Compound; Method; Remark; EWF [eV]
PbTa/a-Al2O3, interfacial oxygen 4.5 nm⁻²; ML-r2SCAN meta-GGA; "a learned potential made the glass; this method failed a lab check"; 4.5
Ru3Pt on amorphous ZrO2 with 4.5 O/nm² between them; ML-r2SCAN meta-GGA; "a learned potential made the glass; this method failed a lab check"; 5.2
LaPd/a-ZrO2, interfacial oxygen 7 nm⁻²; ML-r2SCAN meta-GGA; "a learned potential made the glass; this method failed a lab check"; 3.7
Zn3Au/a-ZrO2; ML-r2SCAN meta-GGA; "a learned potential made the glass; this method failed a lab check"; 4.0
RuTa on amorphous SiO2; ML-r2SCAN meta-GGA; "a learned potential made the glass; this method failed a lab check"; 4.1
Zr3Cd/a-ZrO2; ML-r2SCAN meta-GGA; "a learned potential made the glass; this method failed a lab check"; 3.7
crystalline Y3Cu/a-HfO2; ML-r2SCAN meta-GGA; "a learned potential made the glass; this method failed a lab check"; 3.4
crystalline Ti3ScN4 on amorphous Al2O3; ML-r2SCAN meta-GGA; "a learned potential made the glass; this method failed a lab check"; 3.4
crystalline OsC/a-HfO2; ML-r2SCAN meta-GGA; "a learned potential made the glass; this method failed a lab check"; 4.5
crystalline Ir3ZrC4/a-HfSiO4; ML-r2SCAN meta-GGA; "a learned potential made the glass; this method failed a lab check"; 4.6
OsLa/a-Al2O3; ML-r2SCAN meta-GGA; "a learned potential made the glass; this method failed a lab check"; 3.3
crystalline Cu3Tc/a-ZrO2; ML-r2SCAN meta-GGA; "a learned potential made the glass; this method failed a lab check"; 4.2
Sb3Al/a-HfO2; ML-r2SCAN meta-GGA; "a learned potential made the glass; this method failed a lab check"; 3.8
largely disordered W3La/a-ZrO2; ML-r2SCAN meta-GGA; "a learned potential made the glass; this method failed a lab check"; 3.6
WTa/a-Al2O3; ML-r2SCAN meta-GGA; "a learned potential made the glass; this method failed a lab check"; 3.9
crystalline ScTa/a-SiO2; ML-r2SCAN meta-GGA; "a learned potential made the glass; this method failed a lab check"; 3.5
Cr3W on amorphous HfO2; ML-r2SCAN meta-GGA; "a learned potential made the glass; this method failed a lab check"; 3.9
crystalline W3Ti on amorphous HfO2 with 7 O/nm² between them; ML-r2SCAN meta-GGA; "a learned potential made the glass; this method failed a lab check"; 4.2
La3Y on amorphous HfO2; ML-r2SCAN meta-GGA; "a learned potential made the glass; this method failed a lab check"; 3.3
crystalline IrW/a-SiO2; ML-r2SCAN meta-GGA; "a learned potential made the glass; this method failed a lab check"; 4.7
Ta3Bi/a-HfO2; ML-r2SCAN meta-GGA; "a learned potential made the glass; this method failed a lab check"; 4.0
Ni3Au/a-Al2O3, interfacial oxygen 7 nm⁻²; ML-r2SCAN meta-GGA; "a learned potential made the glass; this method failed a lab check"; 6.1
Re3Mn/a-HfSiO4; ML-r2SCAN meta-GGA; "a learned potential made the glass; this method failed a lab check"; 4.4
MoSc on amorphous SiO2; ML-r2SCAN meta-GGA; "a learned potential made the glass; this method failed a lab check"; 3.3
crystalline MoWN2 on amorphous Al2O3 with 2 O/nm² between them; ML-r2SCAN meta-GGA; "a learned potential made the glass; this method failed a lab check"; 4.4
Mn3W/a-HfO2; ML-r2SCAN meta-GGA; "a learned potential made the glass; this method failed a lab check"; 4.0
crystalline Hf3NbN4/a-HfO2, interfacial oxygen 2 nm⁻²; ML-r2SCAN meta-GGA; "a learned potential made the glass; this method failed a lab check"; 3.8
Os3Pt on amorphous Al2O3; ML-r2SCAN meta-GGA; "a learned potential made the glass; this method failed a lab check"; 4.9
Zn3Hf/a-Al2O3; ML-r2SCAN meta-GGA; "a learned potential made the glass; this method failed a lab check"; 3.8
Al3Os on amorphous HfO2; ML-r2SCAN meta-GGA; "a learned potential made the glass; this method failed a lab check"; 3.5
crystalline Ti3HfC4 on amorphous HfSiO4 with 4.5 O/nm² between them; ML-r2SCAN meta-GGA; "a learned potential made the glass; this method failed a lab check"; 3.9
W3Mo/a-HfSiO4, interfacial oxygen 7 nm⁻²; ML-r2SCAN meta-GGA; "a learned potential made the glass; this method failed a lab check"; 4.6